Formula, Space group, Method, Electron effective mass [mₑ]
La8LiO32Rb7Ti8, P21, ML-DFT (r2SCAN), 1.70
ZnTaO3, R3m, ML-r2SCAN+rVV10, 0.89
Ba2IrO6Tc, Fm-3m, ML-DFT (r2SCAN), 1.34
C15H14Br4O6, P-1, ML-r2SCAN+rVV10, 7.8
Li5CoCl8, Pc, ML-r2SCAN+U+rVV10, 10.8
Ge2HN3, Cmc21, ML-r2SCAN+rVV10, 0.32
AgI3K2, Pnma, ML-r2SCAN+rVV10, 0.33
AgK2PS4, Pnn2, ML-r2SCAN+rVV10, 0.77
C4H9N3O6, P1, ML-r2SCAN+rVV10, 9.3
CsNdO12Sb4, P-31m, ML-r2SCAN+U, 0.43
Ni2P6O17, P21/c, ML-DFT (r2SCAN), 34
CaMgO6Te2, C2/c, ML-r2SCAN+rVV10, 1.87
stillwellite-type strontium boroarsenate, -, ML-DFT (r2SCAN), 0.55
RbHg(NO3)Cl2, P63/mmc, ML-r2SCAN+rVV10, 1.18
BaMgNd2O5, I4/mcm, ML-DFT (r2SCAN), 0.86
Bi2CaO4, Cm, ML-DFT (r2SCAN), 0.56
HfO7Ta2, R3c, ML-r2SCAN+rVV10, 1.67
sodium aluminum tungstate, C2/c, ML-DFT (r2SCAN), 4.8
H2KNaO2, I4/mcm, "ML-HSE06 with spin-orbit coupling where it matters, over all directions", 0.46
ZnFe2H6, Fddd, ML-r2SCAN+U, 1.18
Li4P3YZn, R3m, ML-r2SCAN+rVV10, 0.44
NaO4ScSi, Pnma, ML-DFT (r2SCAN), 2.70
Na2MgB4C4H20, I41/a, ML-DFT (r2SCAN), 1.05
Cs2F6InNa, Fm-3m, ML-DFT (r2SCAN), 0.56